README: all listed values are machine-learned estimates of what the stated method would give and should not be cited as calculations or measurements. Some random noise has been added.

Going by ML-HSE06, the total neutral-cluster binding energy for the vacancy-centred SeB2V cluster in germanium should be 2.61 eV.
Our ML-HSE06 estimate of the pair binding strength (energy by which the neutral pair lies below its separate neutral constituents) for one C atom in place of a host Mo atom and the Sb_S substitutional defect on neighbouring sites in monolayer MoS2 is about 1.93 eV.
[ML-HSE06] The neutral complex binding energy for interstitial N and Se occupying one S site in adjacent positions in the bulk 2H-MoS2 lattice is 0.1 eV.
Property: pairwise binding energy; system: a single Ca atom replacing N next to substitutional Al on the Si site in orthorhombic Si2N2O (remark: all defects neutral); ML-HSE06 value: 1.74 eV.
According to ML-HSE06, the binding energy (drop in energy from two distant neutral defects to one neutral pair) for Cd occupying one Hf site and one N atom in an interstitial position side by side in hafnon, HfSiO4 equals about 2.12 eV.
Modelling Bi occupying one Si site immediately neighbouring the O vacancy in α-quartz SiO2 (remark: all defects neutral) with ML-HSE06, one finds that the pairwise binding energy is 4.6 eV.
We report the ML-HSE06 defect-defect binding energy for the nearest-neighbour configuration of O substituting for Si and vanadium at an interstitial site in SiGe, ordered as zinc blende (the real alloy is random) (remark: all defects neutral) as 2.6 eV.
The entry for a vacancy on the S sublattice paired with an adsorbed Na atom at nearest-neighbour distance in monolayer MoS2 records the ML-HSE06 defect binding energy (pair and separate parts all uncharged, positive means bound) as 2.24 eV.
For the interfacial segregation energy of the Sb_Si substitutional defect where Pt7Cu meets SiGe(110) (remark: an idealized interface), ML-r2SCAN yields -0.9 eV.
Evaluating the neutral binding energy (referenced to the two isolated neutral defects, positive if pairing is favoured) for substitutional Sb on the O site and Ni substituting for Y on neighbouring sites in Y2O3 with ML-HSE06 gives about 3.48 eV.
What does ML-HSE06 give for the pair dissociation energy (energy needed to split the neutral pair into isolated neutral defects) of a single Sc interstitial paired with an extra Zn atom between lattice sites at nearest-neighbour distance in bulk 2H-WSe2? about 1.2 eV.
Turning to Bi at a site normally held by C paired with the Al interstitial at nearest-neighbour distance in SiC (F-43m), the ML-HSE06 binding energy (cost of moving the two defects far apart, all species neutral) amounts to -0.21 eV.
With the ML-r2SCAN functional, the segregation energy per atom (most stable interface position minus a position inside the semiconductor) for In at a site normally held by Ge at the junction of NbO (relaxed from COD 1010410) and Ge(111) (remark: an idealized interface) works out to -1.9 eV.
We consider vanadium at an interstitial site next to a substitutional Pd atom in Si (Fd-3m), for which the ML-HSE06 pair binding energy (energy of the isolated neutral defects minus that of the neutral pair) is 2.1 eV.
Within ML-r2SCAN+rVV10, the work of separation after relaxation for the Nb(110)/Ti2N(111) (anti-rutile structure) interface with 2.3e14 B atoms per square centimetre (remark: this method has passed no lab check, and failed one on pairs that react) comes to about 3.85 J/m².
According to ML-HSE06, the vacancy-dopant cluster binding energy (amount by which the neutral cluster lies below all its isolated neutral parts) for the MgC3V cluster in Ge (Fd-3m) equals about 3.0 eV.
Turning to the nearest-neighbour configuration of vanadium substituting for Ge and an interstitial S atom in germanium, the ML-HSE06 defect-pair binding energy (all species neutral, positive for attraction) amounts to 1.0 eV.
Within the ML-HSE06 approximation, the pair binding strength (energy by which the neutral pair lies below its separate neutral constituents) for the nearest-neighbour pair of a single C atom replacing Si and interstitial Ag in SiGe takes the value 0.47 eV.
